Estimates for ideal, clean interfaces

| crystal | method | interfacial work of separation [J m-2] |
|---|---|---|
| AlN(11-20) [P63mc]/PrN(100) [Fm-3m] interface | ML-estimated r²SCAN+rVV10 | 2.48 |